Machine-learning estimates, not calculations

Sc migration by the interstitial mechanism in GaN [P63mc] (wurtzite, charge +3) was studied in surrogate r2SCAN, where its migration barrier equals 1.69 eV. Within estimated HSE06, migration of the P interstitial in N2 O1 Si2 [No. 36] (orthorhombic, q=0) is found to have a migration barrier of 1.01 eV.